Machine-learning estimates, not calculations

Task: estimate the estimated HSE result for the S-Ni pair (S$_{O}$–Ni$_{i}$) in monoclinic HfO$_{2}$ in No. 14 (remark: shallow levels aren't counted).
Answer: donor level (+1/0) above E$_{v}$ 3.19 eV